Within ML-HSE, CuIn14FeO16 in Pmmm is found to have a high-frequency relative permittivity of 5.33.
ML InSe on a RuAl(110) electrode was studied in ML-r2SCAN+rVV10, where its work of separation without relaxation equals 2.50 J/m2.
Within ML-PBE0, SrRuVO6 in P3 is found to have an ε(0) of 19.0.
N on As's site in Zn2Si2SbAs3 in C2 was studied in ML-HSE (remark: further charges may be stable), where its acceptor level (0/−) above E$_v$ equals 1.18 eV.
Within ML-r²SCAN, a (001) slab of Cd$_2$GeAs$_4$ in Pnma is found to have an IP of 4.80 eV.
BiInO3 in C2/c was studied in ML-r²SCAN, where its valence-band hole effective mass equals 3.8 m0.
Within ML-r2SCAN+rVV10, Ho2TeI2 in R-3m is found to have a ΔH$_f$ of -1.53 eV atom⁻¹.
AgNiSO$_4$ in P2$_1$/c (300 K) was studied in ML-r²SCAN, where its k$_L$ (no isotope scattering) equals 0.98 W m-1 K-1.
amorphous Zn0.9Hf0.1O0.67N0.29 on GaN was studied in ML-r2SCAN with hybrid band edges (remark: a learned potential made the glass; this method failed a lab check), where its electron injection barrier equals -0.58 eV.
A (010) slab of Sr$_2$WO$_4$ in Pbca (from the bulk band edges) was studied in ML-HSE, where its IP equals 2.22 eV.
Within ML-r²SCAN, Pd$_2$Pt$_3$Cu in P-3m1 is found to have a plasma frequency of 6.37 eV.
Within ML-r²SCAN, Nb$_6$TiSi in P6/mmm is found to have a shear modulus G of 56 GPa.
KTa0.25Nb0.75O3/PbSnO3 on LaScO3(001) was studied in an ML model of a dielectric-dependent hybrid+SOC (remark: this method failed a lab check), where its conduction-band edge of PbSnO$_3$ above that of KTa$_{0.25}$Nb$_{0.75}$O$_3$ equals 0.50 eV.
Within an ML model of a dielectric-dependent hybrid+SOC, the Ca$_{0.5}$Pb$_{0.5}$HfO$_3$/CaZr$_{0.75}$Ti$_{0.25}$O$_3$ heterojunction on a (001) Y$_{0.5}$Bi$_{0.5}$Sc$_{0.75}$Lu$_{0.25}$O$_3$ substrate (remark: this method failed a lab check) is found to have a conduction-band edge of CaZr$_{0.75}$Ti$_{0.25}$O$_3$ above that of Ca$_{0.5}$Pb$_{0.5}$HfO$_3$ of -0.79 eV.
Within ML-r²SCAN, a-Ga$_{0.04}$Te$_{0.1}$Se$_{0.86}$ (remark: a learned potential made the glass) is found to have an ε$_s$ of 11.3.
YCu3Sc2S6 in Pnma was studied in ML-r²SCAN, where its valence-band hole effective mass equals 1.06 m0.